Estimated by a model fitted to DFT

surrogate HSE06 run on monoclinic hafnium(IV) oxide, hafnium vacancy defect paired with a boron substitutional on hafnium (remark: shallow levels aren't counted) finished: transition level above valence band (0/-1) = 1.29 eV